Surrogate-model predictions

Ni5Ge3(100) (C2)/YPO4(100) (I4_1/amd) was studied in estimated r²SCAN+rVV10 (remark: this method failed a lab check: work of separation), where its ideal work of separation (W_sep) equals 0.88 J m⁻².
Mo3Ga(100) (Pm-3n)/Ru4Si3(001) (Pnma) was studied in estimated r²SCAN+rVV10, where its ideal work of separation (W_sep) equals 4.64 J m⁻².
Co2MnSi(211) (Fm-3m)/KMgF3(100) (Pm-3m) was studied in estimated r²SCAN+rVV10 (remark: this method failed a lab check: work of separation), where its ideal work of separation (W_sep) equals 0.59 J m⁻².
Ta2N(10-10) (P-31m)/Ca3Ti2O7(110) (Cmc2_1) was studied in estimated r²SCAN+rVV10 (remark: this method failed a lab check: work of separation), where its ideal work of separation (W_sep) equals 2.47 J m⁻².